ML-r2SCAN gives BaErBe$_{2}$Sn$_{3}$Ge (Pca2$_{1}$, No. 29) a ρλ product along the best axis of 17.1 ×10⁻¹⁶ Ω m².
ML-r2SCAN gives Y8CdSe4Pd3 (R-3m) a ρλ product along the best axis of 22.1 ×10⁻¹⁶ Ω m².
ML-r2SCAN predicts that Zr$_{3}$Fe$_{3}$CuGe$_{2}$ (P-62m, No. 189) has a ρλ product along the best axis of 17.9 ×10⁻¹⁶ Ω m².
ML-r2SCAN gives In$_{3}$Fe$_{4}$ (R-3, No. 148) a ρλ product along the best axis of 15.1 ×10⁻¹⁶ Ω m².
ML-r2SCAN gives NiCu$_{8}$Sn$_{3}$ (Cmcm, No. 63) a ρλ product along the best axis of 11.0 ×10⁻¹⁶ Ω m².
ML-r2SCAN gives Sr$_{2}$LiAl$_{7}$ (P-4m2, No. 115) a ρλ product along the best axis of 21.0 ×10⁻¹⁶ Ω m².
ML-r2SCAN gives Cu$_{6}$PoTe$_{3}$Se$_{9}$ (P-1, No. 2) a ρλ product along the best axis of 35.5 ×10⁻¹⁶ Ω m².
ML-r2SCAN gives La4Al6Fe9Ag5Pd2 (Immm) a ρλ product along the best axis of 20.8 ×10⁻¹⁶ Ω m².
ML-r2SCAN gives Ca$_{6}$Rh$_{3}$Ni (P2$_{1}$/m, No. 11) a ρλ product along the best axis of 29.0 ×10⁻¹⁶ Ω m².
ML-r²SCAN+rVV10 gives Na$_{8}$PdGa$_{2}$ (C2/m, No. 12) a ρλ product along the best axis of 22.5 ×10⁻¹⁶ Ω m².
ML-r2SCAN gives Ti6SnN3 (P4/nbm) a ρλ product along the best axis of 14.9 ×10⁻¹⁶ Ω m².
ML-r2SCAN predicts that MgZr$_{2}$Mn (P4/mmm, No. 123) has a ρλ product along the best axis of 13.3 ×10⁻¹⁶ Ω m².
ML-r2SCAN gives Ca$_{2}$LaAg$_{2}$Si$_{2}$ (Pmmn, No. 59) a ρλ product along the best axis of 26.1 ×10⁻¹⁶ Ω m².
ML-r2SCAN gives Ru$_{3}$Ni$_{7}$Au$_{2}$ (C2/m, No. 12) a ρλ product along the best axis of 9.5 ×10⁻¹⁶ Ω m².
ML-r2SCAN predicts that Ca$_{8}$Ga$_{12}$AgGePd$_{9}$ (Pmmm, No. 47) has a ρλ product along the best axis of 13.4 ×10⁻¹⁶ Ω m².
ML-r2SCAN predicts that S5TiRu6 (Cmmm) has a ρλ product along the best axis of 14.3 ×10⁻¹⁶ Ω m².
ML-r2SCAN gives ScCaLi (R-3m) a ρλ product along the best axis of 21.8 ×10⁻¹⁶ Ω m².
ML-r2SCAN predicts that Ta$_{2}$VPd (P4/mmm, No. 123) has a ρλ product along the best axis of 8.2 ×10⁻¹⁶ Ω m².
ML-r2SCAN gives TiTa (P4/mmm, No. 123) a ρλ product along the best axis of 6.40 ×10⁻¹⁶ Ω m².
ML-r2SCAN gives Cu$_{2}$ScAg$_{2}$Sn$_{2}$ (P-6c2, No. 188) a ρλ product along the best axis of 17.4 ×10⁻¹⁶ Ω m².
ML-r2SCAN gives Sr$_{6}$AlZn$_{2}$In$_{6}$Pt$_{13}$ (P2/m, No. 10) a ρλ product along the best axis of 16.1 ×10⁻¹⁶ Ω m².
ML-r2SCAN gives La$_{3}$Hf$_{2}$Mg$_{2}$ScN$_{7}$ (Cmm2, No. 35) a ρλ product along the best axis of 22.0 ×10⁻¹⁶ Ω m².
ML-r2SCAN predicts that Ba$_{3}$CaScB$_{14}$ (P-6m2, No. 187) has a ρλ product along the best axis of 20.4 ×10⁻¹⁶ Ω m².
ML-r2SCAN predicts that Ag$_{6}$Bi$_{2}$As (C2/m, No. 12) has a ρλ product along the best axis of 15.4 ×10⁻¹⁶ Ω m².